Surrogate-model predictions

- tetragonal SrTiN$_{2}$(001) on cubic xenon(100): surrogate r²SCAN+rVV10 work of separation W$_{sep}$ 0.25 J/m²
- orthorhombic dimolybdenum carbide (111) on cubic MgPd(110): surrogate r²SCAN+rVV10 work of separation W$_{sep}$ 2.9 J/m²
- C2/m Pt3Si(10-1) on P-43m Cu3TaS4(110): surrogate r²SCAN+rVV10 (remark: this method failed a lab check: work of separation) work of separation W$_{sep}$ 1.25 J/m²
- rhombohedral potassium bismuth sulfide (11-20) on hexagonal cadmium selenide (10-10): surrogate r²SCAN+rVV10 work of separation W$_{sep}$ 0.46 J/m²